Output of a DFT surrogate for real and hypothetical materials (not first-principles results):

TiRe on Si (100), with Hf segregation by ML-r²SCAN with HSE06 band edges (remark: this method failed a lab check) -> ΦBn 0.29 eV
TaRu on GaSb(110) by ML-r²SCAN with HSE06 band edges (remark: this method failed a lab check) -> ΦBn 0.34 eV
AuZn on AlGaN2 (000-1) by ML-r²SCAN with HSE06 band edges (remark: this method failed a lab check) -> ΦBn 2.60 eV
RhIn on SiGe (110) by ML-r²SCAN with HSE06 band edges (remark: this method failed a lab check) -> ΦBn 0.78 eV
NbRh3 on AlN (10-10) by ML-r²SCAN with HSE06 band edges (remark: this method failed a lab check) -> ΦBn 2.96 eV
LaZn on AlGaN2 (0001) by ML-r²SCAN with HSE06 band edges (remark: this method failed a lab check) -> ΦBn 0.90 eV
Zr2Ga on Ge (110) by ML-r²SCAN with HSE06 band edges (remark: this method failed a lab check) -> ΦBn 0.51 eV
NiGe on AlN (000-1) by ML-r²SCAN with HSE06 band edges (remark: this method failed a lab check) -> ΦBn 2.68 eV
ScIn3 on InAlP2(001) by ML-r²SCAN with HSE06 band edges (remark: this method failed a lab check) -> ΦBn 0.79 eV
NiB on ZnTe (001) by ML-r²SCAN with HSE06 band edges (remark: this method failed a lab check) -> ΦBn 1.21 eV
VPd3 on Si(111) by ML-r²SCAN with HSE06 band edges (remark: this method failed a lab check) -> ΦBn 0.64 eV
AuSn on Si(001), with segregated In by ML-r²SCAN with HSE06 band edges (remark: this method failed a lab check) -> ΦBn 0.64 eV